{"formula": "SbZr3Zn8", "sg": "P3m1, no. 156", "xc": "ML-r²SCAN", "bulk modulus [GPa]": 109}
{"formula": "Zr5Sc3Se3S", "sg": "Imm2", "xc": "ML-r2SCAN+D4", "bulk modulus [GPa]": 106}